# ML estimates for materials that may not exist (not calculations)

* Cu, Se at infinite dilution: ML-DFT (r2SCAN) solution enthalpy referenced to the pure solute element 0.7 eV
* Bi$_{3}$ScCl$_{4}$O$_{4}$ [No. 7]: ML-r2SCAN+rVV10 conduction-band effective mass 0.5 m0
* Hf$_{5}$Si$_{3}$/ZnO(0001) Schottky junction: ML-r2SCAN with HSE06 band edges (remark: this method failed a lab check) n-type barrier height -0.8 eV
* AlCd$_{2}$AgSe$_{4}$ [No. 121], (101) face, from the bulk band edges: ML-hybrid DFT (HSE06) E$_{vac}$ − E$_{VBM}$ 6.3 eV